# A fitted model's guesses for materials that may not exist (not simulated directly)

We ran ML-r2SCAN meta-GGA on tetragonal BaRu$_2$P$_2$ (I4/mmm, no. 139) and found that its estimated electronic band gap E$_g$ with SOC included is 0.0 eV.
We ran ML-r2SCAN meta-GGA on monoclinic YPd$_8$Sn$_2$ (C2/m, no. 12) and found that its solar absorptivity of the opaque material is 40 %.